Estimates from a network trained on simulations for real and hypothetical materials

At the ML-r2SCAN level, Li<sub>5</sub>N<sub>20</sub>Nb<sub>3</sub>Tb<sub>10</sub>V<sub>2</sub> [#2] shows a high-frequency dielectric constant of 7.94.
At the ML-HSE06, on the structure from r2SCAN+rVV10 level, Ag<sub>2</sub>CdGeS<sub>3</sub>Se [#7] shows an ε<sub>∞</sub> (HSE06) of 6.06.
At the ML-HSE06 level, O<sub>12</sub>Se<sub>3</sub>Y<sub>2</sub> [#167] shows a high-frequency dielectric constant of 2.37.
According to ML-HSE06, CdKScTe<sub>3</sub> [#81] has a high-frequency dielectric constant of 6.11.
According to ML-r2SCAN, Al<sub>4</sub>KRbTe<sub>9</sub> [#3] has a high-frequency dielectric constant of 6.29.
According to ML-r2SCAN, O<sub>3</sub>SSr [#62] has a high-frequency dielectric constant of 2.94.
At the ML-r2SCAN level, RaWO4 [I41/a] shows a high-frequency dielectric constant of 3.19.
According to ML-HSEsol, AgCl<sub>2</sub>F<sub>3</sub>Rb<sub>4</sub> [#20] has a high-frequency dielectric constant of 2.26.
At the ML-HSE06 level, BiO<sub>6</sub>SV [#5] shows a high-frequency dielectric constant of 4.33.
At the ML-r2SCAN level, Cs2Sn2Bi2Pb3S9 [P-1] shows a high-frequency dielectric constant of 8.01.
At the ML-r2SCAN and r2SCAN+rVV10 level, AgBa<sub>7</sub>Ga<sub>5</sub>Se<sub>15</sub> [#159] shows a high-frequency dielectric constant of 5.80.
According to ML-r2SCAN, Ag<sub>2</sub>GaInS<sub>4</sub> [#82] has a high-frequency dielectric constant of 6.43.